These calculated values have been blurred a little, so none is exact

* monoclinic HfO2, complex of Ti occupying one Hf site and Al at a site normally held by Hf at nearest-neighbour separation: approximate HSE06 transition level for 0/-1 relative to the VBM 0.7 eV
* sapphire (Al2O3), O vacancy: approximate HSE06 0/-2 thermodynamic level below the CBM 0.49 eV
* GaN, interstitial Mg atoms carrying total charge +2, wurtzite: approximate HSE06 hopping barrier for long-range diffusion (in all three dimensions) 1.74 eV
* monoclinic ZrO2 (P21/c), H interstitial in the first coordination shell of the Zr vacancy: approximate HSE06 (remark: the host may rearrange around v_Zr–H_i(-5); v_Zr–H_i(-5) may not be converged; at or just beyond a band edge in HSE06) energy of the -3/-5 transition above the valence band top 4.92 eV
* alpha-quartz SiO2 (P3221), F on O's site next to Sn on Si's site: approximate HSE06 fixed-charge binding energy (q = +1) 0.57 eV
* HfZrO4 (Pc), C atom occupying an O site, an ordered alloy: approximate HSE06 distance of the +2/-2 level below the conduction band 2.3 eV
* SiGe (F-43m), B atom at an interstitial site carrying total charge +1, ordered zinc-blende: approximate r2SCAN rate-limiting migration barrier (in all three dimensions) 0.52 eV
* diamond (C), first-neighbour pair formed by substitutional Ge on the C site and C at an interstitial site: approximate HSE06 binding energy (attraction positive) for Ge_C(0) + C_i(0) → Ge_C–C_i(0) 1.66 eV
* 4H-SiC, C_i defect directly beside Al occupying one Si site: approximate HSE06 binding energy for Al_Si(0) + C_i(+2) + h⁺ → Al_Si–C_i(+3) 1.44 eV
* diamond cubic Si (Fd-3m), Ge on the Si site paired with Pt in place of one Si atom: approximate HSE06 association energy for Ge_Si(0) + Pt_Si(+1) → Ge_Si–Pt_Si(+1) -0.35 eV